Predictions of a model fitted to DFT for real and hypothetical materials (not calculations):

ML-r²SCAN with HSE06 band edges gives the Al_Be defect in MgBeSn2As4 (space group Imm2) (remark: further charges may be stable) a charge-state transition level (+/0) referenced to the VBM of 0.99 eV.

ML-HSE gives the Ge_i defect in GeAsTe3 (space group P-1) (remark: further charges may be stable) a charge-state transition level (+/0) referenced to the VBM of 0.64 eV.